Estimates, from a fitted model

Columns: ML-estimated band gap [eV]; ML-estimated bulk modulus K [gigapascals]; ML-estimated melting temperature T_m [K]; ML-estimated Debye temperature [K]; ML-estimated enthalpy of formation [eV/atom]
Li0.2Na0.8F is 11.06 50 1143 502 -3.02
YNbCO6 (Pnma) is 4.07 120 1660 465 -2.77
Ni4.9Sn0.1As2O12 is 2.00 130 1480 472 -1.27
Rb2ReBr6 is 2.01 15 874 124 -1.23
Na2CuSi (Cmcm, no. 63) is 0.98 28 850 285 -0.09
Na2Ga2FeGeSe7 is 1.93 29 941 197 -0.76
Li3Cu2P0.92As0.08O6 is 2.69 77 1338 491 -2.00
Sc2CBr2 is 1.13 46 1463 310 -1.55
BaTi0.71Zr0.29O3 is 3.22 140 2059 463 -3.50
MnTl2SiTe4 is 1.06 22 919 132 -0.33
Ta4AlS8 is 0.34 110 1830 305 -1.22
KYbZnFeS4 is 1.64 43 1358 249 -1.40
MgKPS4 is 3.61 22 990 264 -1.11
MgLa2Ge0.7Si0.3O6 is 5.22 160 2002 497 -3.33
Co2SiF2 is 1.98 100 1113 435 -1.68
FeNiO2 (Fm-3m) is 2.52 160 1790 480 -1.37
Cd0.47Ca0.53O is 3.53 120 2085 453 -2.36
CrS0.9Se0.1F is 1.69 47 1275 370 -1.78
Si0.87Ge0.13O2 is 7.55 45 1356 540 -2.99
Sc4Te7Ge (P-3m1, no. 164) is 0.56 40 1440 225 -1.17
Rb4Cl4Pd3I6 is 1.44 14 669 125 -1.14
Cs3Bi0.5Sb1.5Br9 is 2.42 13 942 127 -1.31
Cd0.8In2.1Ag0.098Li0.002Te4 is 1.01 27 1015 161 -0.42
Cu2ZnSn0.67Ge0.33S4 is 1.64 75 1271 320 -0.58